| Compound | Symmetry | Case | Functional | Ionization energy [eV] |
|---|---|---|---|---|
| BiSbSe2S2(041) surface | No. 36 | from the bulk band edges | ML-r²SCAN+rVV10 | 5.78 |
| ordered Ga0.5Al0.5As(112) surface | No. 115 | from the bulk band edges | ML-r²SCAN+rVV10 | 5.39 |
| ZrK2S4(102) surface | No. 61 | from the bulk band edges | ML-r²SCAN+rVV10 | 4.41 |
| LiAcAsH | P4/nmm | (100) surface, from the bulk band edges | ML-HSE06 | 3.75 |
| TlZnAgF6(10-12) surface | No. 163 | from the bulk band edges | ML-r²SCAN | 7.03 |
| Ga2Ta2La2Ba8O19(100) surface | No. 29 | from the bulk band edges | ML-r²SCAN | 4.43 |
| PtZnSeO6(10-10) surface | No. 163 | from the bulk band edges | ML-r²SCAN | 7.59 |
| Sn(OH)Br | Pbam | (001) surface, from the bulk band edges | ML-r²SCAN | 5.92 |
| TiBaSe3(210) surface | No. 62 | from the bulk band edges | ML-HSE06 | 5.13 |
| Mo2GdCsO8(001) surface | No. 2 | from the bulk band edges | ML-HSE06 | 6.50 |
| Ba4CdS5(10-11) surface | No. 156 | from the bulk band edges | ML-r²SCAN | 4.58 |
| Zn2SiSe4(100) surface | No. 82 | from the bulk band edges | ML-HSE06 | 6.93 |